Machine-learning estimates, not calculations

crystal & theory & remark & W$_{sep}$ [J m-2] \\
\hline
Pm-3m VTc(110) on P4/mmm FePd(101) & ML-r2SCAN+rVV10 & - & 4.12 \\
Ta$_2$C (0001) on top of TaNi$_2$ (110) & ML-r2SCAN+rVV10 & - & 5.26 \\
NiSi$_2$ (111) on top of NiF$_2$ (110) & ML-r2SCAN+rVV10 & this method failed a lab check: work of separation & 0.74 \\
P42/mnm MoO2(100) on Fm-3m LaS(100) & ML-r2SCAN+rVV10 & - & 1.94 \\
Pm-3m LaMg(100) on Cmcm NiB(010) & ML-r2SCAN+rVV10 & - & 2.61 \\
Li(110) on CeO2(110) (fluorite structure) & ML-r2SCAN+rVV10 & this method failed a lab check: a work of adhesion's change between two substrates & 2.32 \\
PdCu$_3$ (110) on top of TiC (100) & ML-r2SCAN+rVV10 & - & 2.46 \\
Co$_2$B (101) on top of Au (111) & ML-r2SCAN+rVV10 & - & 2.99 \\
MnGa (001) on top of SnF$_4$ (001) & ML-r2SCAN+rVV10 & this method failed a lab check: work of separation & 1.42 \\
SrAg$_5$ (0001) on top of CdP$_2$ (110) & ML-r2SCAN+rVV10 & this method failed a lab check: work of separation & 1.22 \\
Ta$_2$C (0001) on top of Rb$_2$PtC$_2$ (10-10) & ML-r2SCAN+rVV10 & this method failed a lab check: work of separation & 0.56 \\
PbS (100) on top of AgLaOS (001) & ML-r2SCAN+rVV10 & - & 1.13 \\
SrTiO$_3$ (110) on top of Si (100) & ML-r2SCAN+rVV10 & - & 1.99 \\
CuAu (101) on top of Ni$_3$Sn$_4$ (001) & ML-r2SCAN+rVV10 & - & 2.1 \\
FeB (001) on top of Fe (111) & ML-r2SCAN+rVV10 & - & 3.78 \\
Ni$_3$Sn$_4$ (001) on top of ScNi$_2$ (111) & ML-r2SCAN+rVV10 & - & 3.02 \\
Fd-3m NdMg2(111) on C2/c ZnSiO3(100) & ML-r2SCAN+rVV10 & this method failed a lab check: work of separation & 2.51 \\
VB (010) on top of MgSiAs$_2$ (101) & ML-r2SCAN+rVV10 & this method failed a lab check: work of separation & 2.89 \\
La$_2$TiO$_5$ (001) on top of Sr$_2$Nb$_2$O$_7$ (010) & ML-r2SCAN+rVV10 & - & 1.46 \\
MoP (0001) on top of CoSi$_2$ (111) & ML-r2SCAN+rVV10 & - & 4.69 \\
Cu$_3$TaTe$_4$ (110) on top of UO$_3$ (110) & ML-r2SCAN+rVV10 & - & 0.77 \\
YZn (111) on top of Ra (110) & ML-r2SCAN+rVV10 & - & 1.3 \\
Na (110)/layered boron nitride-structured BN (0001) stack & ML-r2SCAN+rVV10 & this method failed its lab check & 0.19 \\
α-W (111) on top of YB$_{12}$ (111) & ML-r2SCAN+rVV10 & - & 5.34 \\